Surrogate-model predictions

Ca(111) on SrVO3(110)
functional: surrogate r²SCAN+rVV10
remark: this method has passed no lab check, and failed one on pairs that react
ideal work of separation: 1.9 J/m²

Im-3m Ta(110) on I4/mmm Cs2HgO2(001)
functional: surrogate r²SCAN+rVV10
remark: this method failed a lab check: work of separation
ideal work of separation: 0.4 J/m²

Li(110) with a PdGa(100) overlayer
functional: surrogate r²SCAN+rVV10
ideal work of separation: 2 J/m²

FeCo(110) with a Ti3SiC2(0001) overlayer
functional: surrogate r²SCAN+rVV10
ideal work of separation: 4.8 J/m²

P4/mbm Hf3Ge2(100) on Pnma CuSbS2(100)
functional: surrogate r²SCAN+rVV10
remark: this method failed a lab check: work of separation
ideal work of separation: 2.9 J/m²

CuRhO2(11-20) with a Ba3MgNb2O9(0001) overlayer
functional: surrogate r²SCAN+rVV10
ideal work of separation: 1.7 J/m²

Co2FeAl(110) with a Rh(111) overlayer
functional: surrogate r²SCAN+rVV10
ideal work of separation: 4.8 J/m²

Hf(0001) with a CoAl(100) overlayer
functional: surrogate r²SCAN+rVV10
ideal work of separation: 6.5 J/m²

PdGe(101) with a Nb3B2(111) overlayer
functional: surrogate r²SCAN+rVV10
ideal work of separation: 3.4 J/m²

MgH2(100) with a Cs2HgO2(101) overlayer
functional: surrogate r²SCAN+rVV10
ideal work of separation: 0.2 J/m²

Ta5B6(010) with a Ru(0001) overlayer
functional: surrogate r²SCAN+rVV10
ideal work of separation: 6.6 J/m²

MgTe2(110) with a PdGa(110) overlayer
functional: surrogate r²SCAN+rVV10
remark: this method failed a lab check: work of separation
ideal work of separation: 1.5 J/m²

ThNi2(0001) with a PtSi(101) overlayer
functional: surrogate r²SCAN+rVV10
ideal work of separation: 3.7 J/m²

Ta6S(10-1) with a HfMo2(110) overlayer
functional: surrogate r²SCAN+rVV10
ideal work of separation: 5.2 J/m²

ZrH2(112) with a Zr2InN(10-10) overlayer
functional: surrogate r²SCAN+rVV10
ideal work of separation: 2.4 J/m²

TaRu(111) with a NbP(101) overlayer
functional: surrogate r²SCAN+rVV10
ideal work of separation: 4 J/m²